All results below come from a machine-learned surrogate that estimates what the named method would give; none is a calculation or measurement. Some random noise has been added.

Evaluating the complex binding energy for neutral pair from neutral constituents (positive if bound) for the complex formed by the Ag interstitial and an O vacancy (Ag_i–V_O) in rhombohedral perovskite AlLaO3 with estimated HSE06 gives 3.8 eV.
Our estimated HSE06 estimate of the binding energy of the complex (energy cost of separating the pair) for neutral pair from neutral constituents for the Ptᵢ–S_O complex in antiferrodistortive TiSrO₃ is 0.54 eV.
If estimated HSE06 is used for a nearest-neighbor $\mathrm{Cr_{i}}$–$\mathrm{Si_{Al}}$ pair in corundum (Al$_2$O$_3$), the resulting binding energy (positive if they attract) (between neutral defects) is about 0.9 eV.
System: interstitial Pd next to interstitial Zn in HfZrO4 (Pc, an ordered alloy); functional: estimated HSE06; Eb (isolated defects minus complex) for neutral pair from neutral constituents: about 1.3 eV.
In the case of a pair made of an O-site vacancy and Fe on the N site in Si2N2O (Cmc21), the E_bind (positive if bound) for neutral pair from neutral constituents from estimated HSE06 is about 2.6 eV.
The Eb (neutral defects, energy cost of separating the pair) for a C-on-O substitution adjacent to an As-on-Ti substitution in tetragonal SrTiO3 (I4/mcm, tetragonal), according to estimated HSE06, is about 3.1 eV.
The value we adopt for the estimated HSE06 E_b (neutral defects, positive = bound) of interstitial Au next to interstitial Ru in cubic Sc2O3 (Ia-3) is 2.7 eV.
Evaluating the binding energy (positive if they attract) (between neutral defects) for C on O's site next to interstitial F in alpha-quartz GeO2 (P3121) with estimated HSE06 gives 3.58 eV.
As for Cu on Zn's site next to interstitial Na in zinc-blende ZnSe (F-43m), the E_bind for neutral defects (> 0 is attractive) with estimated HSE06 comes out at about 2.9 eV.
The estimated HSE06 prediction for the defect binding energy (pair and separate parts all uncharged, positive means bound) of the nearest-neighbour configuration of a vacancy left by a missing Mo atom and the Ca_Te substitutional defect in 1L MoTe2 is 1.9 eV.
For a complex of silicon on the phosphorus site and carbon on the phosphorus site (SiP–CP) in zinc-blende GaP (F-43m), we find the estimated HSE06 complex binding energy for neutral defects (> 0 is attractive) to be 0.15 eV.
When Si_As-Taᵢ in CuAu-type As₂GaIn (an ordered alloy) is treated with estimated HSE06, the binding energy (positive if they attract) (between neutral defects) is 1.76 eV.
This section concerns a H interstitial defect next to O-site Se in zircon-type HfSiO4, whose binding energy (positive if bound) for neutral pair from neutral constituents in estimated HSE06 is -0.3 eV.
With exchange and correlation described by estimated HSE06, the complex binding energy (neutral pair from neutral constituents, > 0 is attractive) for a nearest-neighbor Sc<sub>i</sub>–Br<sub>O</sub> pair in cuprite Cu<sub>2</sub>O is 0.8 eV.
For the binding energy (positive if they attract) (between neutral defects) of the Crᵢ-Crᵢ associate in 3C-silicon carbide, estimated HSE06 yields 2.4 eV.
The pair binding energy (positive means attraction) for neutral pair from neutral constituents obtained with estimated HSE06 for the Cr_{i}–Zr_{i} complex in InGaZnO4 (P2/m, an ordered alloy) is about -0.3 eV.
